# ML estimates (not calculations)

With ML-r2SCAN, we obtain for monoclinic Zn4Be13S16 (space group C2) an ε_elec from r2SCAN of 5.24. Calculations on amorphous SbTeSe (atomic ratio Sb:Te:Se = 32:9:59) with ML-r2SCAN+rVV10 (remark: a learned potential made the glass) yield an E-modulus of 19.9 GPa. With ML-r2SCAN+rVV10, we obtain for amorphous Sn46Si30Hf18In6 oxide (remark: a learned potential made the glass) an E-modulus of 103 GPa. With ML-r2SCAN+rVV10, we obtain for W(110)/Fe2P-type Pd2Si(10−11) (remark: this method failed a lab check) a work of interfacial separation per unit area of 3.76 J/m². Calculations on a β-(In0.25Ga0.75)2O3/β-(Al0.375Ga0.625)2O3 heterostructure grown on β-In0.25Ga1.75O3(010) with an ML model of a dielectric-dependent hybrid with spin–orbit coupling (remark: this method failed a lab check) yield a conduction band offset ΔE_c (positive if lower in β-In0.5Ga1.5O3) of 1.13 eV. Calculations on orthorhombic V3Pd22In7 (space group Cmmm) with ML-r2SCAN yield a bulk elastic modulus of 160 GPa. Calculations on SrMnNBr (space group P21) with ML-HSE06 yield an ε_∞ of 4.65. With ML-r2SCAN+U, we obtain for a neutral O monovacancy in triclinic FeGa7(HoAs4O16)(AsO4)5 (space group P1) (O-rich growth conditions) a formation enthalpy of 2.41 eV. Calculations on amorphous Hf19.1Al12Zr4.2O64.7 with ML-r2SCAN with HSE06's shift (remark: a learned potential made the glass; this method failed a lab check) yield an estimated Tauc gap of 5.50 eV. With ML-r2SCAN, we obtain for tetragonal Ti4Ta3Hg2B12 (space group I4/mmm) a heat of formation of -0.83 eV per atom. With ML-r2SCAN, we obtain for hexagonal Ce3TlC2 (space group P63/mmc) a bulk elastic modulus of 65 GPa. Calculations on a CrB(111)/Zr3GeO8(103) junction with ML-r2SCAN+rVV10 (remark: this method failed a lab check) yield an interface separation energy of 1.88 J/m². With ML-r2SCAN+rVV10, we obtain for the monolayer GaS/IrTe2 interface a work of separation without relaxation of 0.24 J/m². With an ML model of a dielectric-dependent hybrid with spin–orbit coupling, we obtain for a Sr0.5Pb0.5Hf0.75Sn0.25O3/SrHfO3 heterostructure grown on LaScO3(001) (remark: this method failed a lab check) a valence band offset ΔE_v (positive if lower in SrHfO3) of 1.15 eV. Calculations on Fe5Si3 on SiGe(110) with ML-r2SCAN yield an interfacial energy per unit area (γ_int) of 1.79 J/m². With ML-r2SCAN+D3, we obtain for amorphous GaGeSiTe (atomic ratio Ga:Ge:Si:Te = 2:18:17:63) (remark: a learned potential made the glass) an estimated E_g (without band tails) of 1.10 eV. With ML-r2SCAN, we obtain for the (30-31) surface of Fe3Pt (space group P63/mmc) a vacuum work function of 4.48 eV. Calculations on BeCo on 3C-SiC(110) with ML-r2SCAN yield an interfacial energy per unit area (γ_int) of 1.93 J/m². With ML-r2SCAN, we obtain for tetragonal Be12Sb4Te9As2 (space group P-4m2) a bulk elastic modulus of 60 GPa. With ML-r2SCAN, we obtain for chromium in copper at 400 K an intergranular segregation free energy of -0.32 eV. Calculations on the monoclinic Mg17GaP11 (110) surface (space group Cm) with ML-RPBE yield an E_ads(N) from RPBE of 0.19 eV. Calculations on orthorhombic ThS2 (space group Pnma) with ML-r2SCAN and r2SCAN+rVV10 yield a static dielectric constant κ of 23.9. With ML-r2SCAN+rVV10, we obtain for amorphous SiPN (atomic ratio Si:P:N = 50:35:15, density 2.261 g/cm³) (remark: a learned potential made the glass) an energy of formation ΔE_f of -0.12 eV per atom. Calculations on Fe4AsO (space group Pmn21) with ML-r2SCAN yield an estimated band-gap energy of 0.00 eV. With ML-r2SCAN, we obtain for monoclinic Cd15CuO8As8 (space group C2) a bulk elastic modulus of 73 GPa. With ML-r2SCAN, we obtain for YTaO4 (space group P2/c) a shear modulus G of 74 GPa. Calculations on I41/amd Sn(100) on Cmcm BaPdS2(010) with ML-r2SCAN+rVV10 (remark: this method failed a lab check) yield an interface separation energy of 0.55 J/m². Calculations on Bi(0001)/rock salt-type ZrN(001) with ML-r2SCAN+rVV10 (remark: this method failed a lab check) yield a work of interfacial separation per unit area of 1.01 J/m². Calculations on Ho at the Na position in cubic Na2PtH6 (space group Fm-3m) with ML-r2SCAN with HSE06 band edges (remark: further charges may be stable; 4f levels left out) yield a transition level ε(+/0) measured from the VBM of 4.32 eV. With ML-r2SCAN, we obtain for triclinic Cu33In7 (space group P1) a shear modulus G of 39.4 GPa. Calculations on a K0.5Na0.5TaO3/SrSnO3 heterostructure grown on SrTiO3(001) with an ML model of a dielectric-dependent hybrid with spin–orbit coupling (remark: this method failed a lab check) yield a valence band offset ΔE_v (positive if lower in SrSnO3) of 0.41 eV. With ML-HSE06 with spin–orbit coupling, we obtain for a Cd0.75Mg0.25S0.6875Te0.3125/InAs heterostructure grown on AlSb(110) (remark: this method failed a lab check) a conduction band offset ΔE_c (positive if lower in Cd0.75Mg0.25S0.6875Te0.3125) of -0.63 eV.